The ML-estimated band gap of Tm2Mo3.6W0.4SO14 is close to 2.83 eV. The ML-estimated longitudinal sound velocity v_L of YHfBi is close to 3.5 km/s. The ML-estimated band gap of BaCu1.95Ag0.05SnS4 is close to 2.15 eV. The ML-estimated atomic volume Ω of TbPbF6 is close to 14.26 Å³. The ML-estimated band gap of Cu2GeSe2.53O0.47 is close to 1.19 eV. The ML-estimated characteristic Debye temperature of CrSiS3 is close to 464 kelvin. The ML-estimated longitudinal sound velocity v_L of Be1.8Zn0.2SiO4 is close to 11 km/s. The ML-estimated low-frequency dielectric constant of Mg0.75Ni0.25Cl2 is close to 5.5.